Calculated results with some random noise added

According to approximate HSE06, a pair made of Al-site Zr and a vacant N site (Zr(Al)–Va(N)) in AlN has a binding energy of the complex for (Zr(Al)-Va(N))^•• from Zr(Al)^• + Va(N)^• (energy cost of separating the pair) of -0.57 eV.
According to approximate HSE06, a carbon divacancy (Va(C)–Va(C)) in β-SiC has a binding energy of the complex for (Va(C)-Va(C))^•• from Va(C)^• + Va(C)^• (energy cost of separating the pair) of 0.88 eV.
At the approximate HSE06 level, C on Al's site next to Zn on Al's site in alpha-Al2O3 [R-3c] shows a binding energy of the complex for (C(Al)-Zn(Al))′′ from C(Al)′ + Zn(Al)′ (energy cost of separating the pair) of -0.14 eV.
At the approximate HSE06 level, a pair made of Hf-site Ca and Hf-site Sc (Ca(Hf)–Sc(Hf)) in baddeleyite-type HfO2 (remark: the host may rearrange around Ca_Hf–Sc_Hf(0); the host may rearrange around Ca_Hf(0)) shows a binding energy of the complex for neutral defects (energy cost of separating the pair) of 1.17 eV.
According to approximate HSE06, As on C's site next to interstitial H in C [Fd-3m] (remark: As_C–H_i(+2) is lower with its parts further apart) has a binding energy of the complex for (As(C)-H(i))^•• from As(C)^• + H(i)^• (energy cost of separating the pair) of -1.07 eV.
At the approximate HSE06 level, a pair made of P-site N and P on the In site (N(P)–P(In)) in InP shows a binding energy of the complex for neutral defects (energy cost of separating the pair) of 0.59 eV.
At the approximate HSE06 level, a pair made of N-site As and N-site P (As(N)–P(N)) in GaN shows a binding energy of the complex for Fermi level at the valence band maximum (energy cost of separating the pair) of 1.33 eV.
According to approximate HSE06, a pair made of Si-site Hf and Si-site P (Hf(Si)–P(Si)) in β-Si3N4 (remark: some electrons of Hf_Si(-2) may be the host's own) has a binding energy of the complex for (Hf(Si)-P(Si))′′′ from Hf(Si)′′ + P(Si)′ (energy cost of separating the pair) of 1.12 eV.
At the approximate HSE06 level, a pair made of S-site O and a vacant S site (O(S)–Va(S)) in molybdenite (MoS2) [P63/mmc] shows a binding energy of the complex for (O(S)-Va(S))^× from O(S)^× + Va(S)^× (energy cost of separating the pair) of 0.31 eV.
At the approximate HSE06 level, a pair made of O-site C and Zr-site Ca (C(O)–Ca(Zr)) in monoclinic ZrO2 shows a binding energy of the complex for (C(O)-Ca(Zr))′ from C(O)^• + Ca(Zr)′′ (energy cost of separating the pair) of 0.66 eV.
According to approximate HSE06, a pair made of a native O interstitial and a native O interstitial (O(i)–O(i)) in β-Ga2O3 [C2/m] has a binding energy of the complex for (O(i)-O(i))′′ from O(i)′′ + O(i)^× (energy cost of separating the pair) of 1.06 eV.
According to approximate HSE06, Sc on Mg's site next to a vacancy of Mg in MgO [Fm-3m] has a binding energy of the complex for (Sc(Mg)-Va(Mg))′ from Sc(Mg)^• + Va(Mg)′′ (energy cost of separating the pair) of 1.1 eV.
According to approximate HSE06, Mg on In's site next to interstitial F in bixbyite In2O3 [Ia-3] (remark: Mg_In–F_i can rearrange into a lower defect; F_i can rearrange into a lower defect) has a binding energy of the complex for Fermi level in the middle of the gap (energy cost of separating the pair) of 0 eV.